Compound; Space group; Case; Functional; Remark; E_vac − E_VBM [eV]
ZrScIrSe3O2; Cc; (010) surface; ML-DFT (r2SCAN); -; 5.1
Ca2NbN3(110) slab; C2/m, monoclinic; -; ML-DFT (r2SCAN); -; 3.0
HfZr2S6(10-10) slab; P-31m, trigonal; -; ML-r2SCAN+rVV10; -; 6.5
yttrium disulfide(010) slab; P21/c, monoclinic; -; ML-DFT (r2SCAN); -; 5.4
CsTaN2(001) slab; P4/nmm, tetragonal; -; ML-r2SCAN+rVV10; -; 2.0
Li4MgN2(21-30) slab; P63mc, hexagonal; -; ML-r2SCAN+D4; -; 2.8
AgCd2AlS4; I-42m; (101) surface; ML-DFT (r2SCAN); -; 6.1
Be2InVN4(110) slab; I-4, tetragonal; -; ML-DFT (r2SCAN); -; 5.5
Zn8Ti7OsN16; P1; (100) surface; ML-r2SCAN+rVV10; -; 4.2
Mg2Si2C3(110) slab; P42/nmc, tetragonal; -; ML-DFT (r2SCAN); -; 3.9
Ca3YTi3N7(001) slab; P21, monoclinic; -; ML-DFT (r2SCAN); -; 2.9
Zn3Fe2GeS8(11-4) slab; Cm, monoclinic; -; ML-r2SCAN+rVV10; -; 6.0
Cu2GeSeS2(100) slab; Cmc21, orthorhombic; -; ML-r2SCAN+rVV10; -; 5.0
CaAl2O4; C2; (20-1) surface; ML-DFT (r2SCAN); -; 6.0
Ca2H2Te(01-1) slab; P-1, triclinic; -; ML-DFT (r2SCAN); -; 4.7
KPb4YSe6(100) slab; I41/amd, tetragonal; -; ML-r2SCAN+rVV10; -; 4.6
erbium monosilicate(100) slab; C2/c, monoclinic; -; ML-DFT (r2SCAN); 4f levels left out; 6.2
lithium bismuthate(11-26) slab; R3c, rhombohedral; -; ML-r2SCAN+rVV10; -; 6.6
AuGaO2(01-12) slab; R-3m, rhombohedral; -; ML-DFT (r2SCAN); -; 5.0
ScAuO3(100) slab; Pbcm, orthorhombic; -; ML-DFT (r2SCAN); -; 6.3
Mg2Li2PdS4; P-3m1; (0001) surface; ML-r2SCAN+rVV10; -; 4.6
Ba2ZnS3(101) slab; Pnma, orthorhombic; -; ML-r2SCAN+rVV10; -; 4.1
Tm2ZnO4(210) slab; Pnma, orthorhombic; -; ML-DFT (r2SCAN); 4f levels left out; 5.8
Cs2NaRhH6(01-12) slab; P-3m1, trigonal; -; ML-DFT (r2SCAN); -; 4.0